Every entry in this file is a machine-learned estimate of what the listed functional would return, not a calculated or measured result. Some random noise has been added.

Checked the estimated DFT-r2SCAN relaxed work of separation for YF₃ (111) (β-YF3 structure) covered first with Cl at 0.45 monolayer coverage and then with Pb (111) (remark: not checked against measurements) and got 0.3 J m⁻².
Estimated relaxed film-substrate work of separation for an overlayer of Bi (0001) on GaN (101̄0) (wurtzite structure) with an amount of C equivalent to 1 ML at the buried interface (remark: this method failed its lab check) (estimated r²SCAN+rVV10): 0.4 J m⁻².
Estimated complex binding energy (sum of the two neutral formation energies minus that of the neutral pair) for single-layer MoS₂ containing one Na atom adsorbed on the sheet and P substituting for Mo as nearest neighbours (estimated DFT-HSE06): 2.2 eV.
The table lists the estimated DFT-r2SCAN relaxed work of adhesion for CoAl (110) bonded to ZrO₂ (1̄11) (baddeleyite structure) with 9.8 N atoms per square nanometre in between (remark: not checked against measurements) as 1.6 J m⁻².
For CuAu (101) on LaAlO₃ (101̄0) (rhombohedral perovskite structure) with an amount of Cr equivalent to 0.17 ML where the two meet (remark: not checked against measurements), the work of separation expected from estimated DFT-r2SCAN is 0.7 J m⁻².
Our estimated DFT-HSE06 estimate of the complex binding energy (positive if bound) for neutral defects for the sodium–lithium complex (Na$_{\mathrm{Ga}}$–Li$_{\mathrm{Ga}}$) in gallium arsenide (GaAs) is 0.4 eV.
For a system consisting of Na on Si's site next to interstitial Sc in diamond cubic Si (Fd-3m), the estimated DFT-HSE06 pairing energy for neutral defects (positive = bound) is about 3.13 eV.
This section concerns the Ptᵢ–Cr_Zr complex in zircon (ZrSiO₄), whose binding energy (positive if they attract) (between neutral defects) in estimated DFT-HSE06 is 6.0 eV.
What does estimated DFT-HSE06 give for the association energy for neutral defects (isolated defects minus complex) of a B interstitial defect complexed with a Ta interstitial defect (B_i–Ta_i) in ceria (CeO2)? -0.86 eV.
Result for substitutional Be on the Si site at the junction of ScNi and Si (100) (remark: an idealized interface), estimated DFT-r2SCAN level, best-site segregation energy: about -1.7 eV.
Q: What is the estimated DFT-HSE06 total cluster binding energy for a vacancy whose nearest neighbours include one Ge and three Bi in diamond cubic Si (Fd-3m) (remark: all defects neutral)? A: about 5.7 eV.
For S substituting for Si at the Si (111) face beneath a layer of ScPd₃ (relaxed from COD 1523568) (remark: an idealized interface), the bulk-to-interface segregation energy at the estimated DFT-r2SCAN level of theory is -2.18 eV.
Note on the carbon-nitrogen pair (C$_\text{i}$–N$_\text{Si}$) in zinc blende Si$_{0.5}$Ge$_{0.5}$ (modeled as an ordered alloy): pair binding energy for neutral pair from neutral constituents (energy released on pairing) with estimated DFT-HSE06 is 2.88 eV.
Here the Eb (energy released on pairing) for neutral defects for the complex formed by a calcium substitutional on silicon and a manganese interstitial defect in 3C-SiC is given by estimated DFT-HSE06 as 2.64 eV.
The value we adopt for the estimated DFT-r2SCAN relaxed work of separation (impurity left on the energetically preferred surface) of Ru (0001) on LiTaO₃ (101̄0) (lithium niobate structure) with 0.79 ML of C where the two meet (remark: not checked against measurements) is 0.8 J m⁻².
